O6Rb2W2Zn [R-3m] was studied in ML-r2SCAN, where its hole mass (along c) equals 7 m_e. the francium telluride Fr2Te5 [Cmcm] was studied in ML-r²SCAN+rVV10, where its hole mass (along c) equals 0.4 m_e. B4CsH16Y [Pc] was studied in ML-r2SCAN, where its hole mass (along c) equals 7 m_e. the sodium ruthenium bromide NaRuBr6 [R-3] was studied in ML-r2SCAN, where its hole mass (along c) equals 2.7 m_e. Within ML-r2SCAN, NaSSeY [R3m] is found to have a hole mass (along c) of 2.8 m_e. Within ML-r2SCAN, the lithium lead gallium fluoride LiPbGaF6 [P312] is found to have a hole mass (along c) of 1.0 m_e. Within ML-r²SCAN+rVV10, Cs3Y2NpS6 [C2/m] is found to have a hole mass (along c) of 18 m_e. Within ML-r²SCAN+U, F48Pt8S8SiTi7 [P-1] is found to have a hole mass (along c) of 7 m_e.